- ScGa/Ge(110): ML-r²SCAN with HSE06 band edges (remark: this method failed a lab check) n-type Schottky barrier height 0.45 eV
- HfRh/H-terminated diamond(001): ML-r²SCAN with HSE06 band edges (remark: this method failed a lab check) n-type Schottky barrier height 4.40 eV
- PtSn4/CdSe(0001): ML-r²SCAN with HSE06 band edges (remark: this method failed a lab check) n-type Schottky barrier height -0.07 eV
- YGa2/GaN(0001): ML-r²SCAN with HSE06 band edges (remark: this method failed a lab check) n-type Schottky barrier height 0.97 eV
- Yb3Si5/F-terminated diamond(001): ML-r²SCAN with HSE06 band edges (remark: this method failed a lab check) n-type Schottky barrier height 0.74 eV
- Ta/GaN(000-1): ML-r²SCAN with HSE06 band edges (remark: this method failed a lab check) n-type Schottky barrier height 0.70 eV
- ErZn12/diamond(001): ML-r²SCAN with HSE06 band edges (remark: this method failed a lab check; 4f levels left out) n-type Schottky barrier height 4.58 eV
- CaSi2 on GaN(10-10): ML-r²SCAN with HSE06 band edges (remark: this method failed a lab check) n-type Schottky barrier height 0.73 eV
- TiGa3/O-terminated diamond(001): ML-r²SCAN with HSE06 band edges (remark: this method failed a lab check) n-type Schottky barrier height 2.97 eV
- RhTe/Si(110), with Ca segregation: ML-r²SCAN with HSE06 band edges (remark: this method failed a lab check) n-type Schottky barrier height 0.51 eV
- ZrB2/O-terminated diamond(111): ML-r²SCAN with HSE06 band edges (remark: this method failed a lab check) n-type Schottky barrier height 3.66 eV
- ZrRuSi/Si(110), with Y segregation: ML-r²SCAN with HSE06 band edges (remark: this method failed a lab check) n-type Schottky barrier height 0.30 eV
- HfRh on β-Ga2O3(001): ML-r²SCAN with HSE06 band edges (remark: this method failed a lab check) n-type Schottky barrier height -0.03 eV
- LaRh3/6H-SiC(0001): ML-r²SCAN with HSE06 band edges (remark: this method failed a lab check) n-type Schottky barrier height 1.19 eV
- YAu on GaN(000-1): ML-r²SCAN with HSE06 band edges (remark: this method failed a lab check) n-type Schottky barrier height 0.54 eV
- Ca5Au2/AlGaN2(10-10): ML-r²SCAN with HSE06 band edges (remark: this method failed a lab check) n-type Schottky barrier height 1.99 eV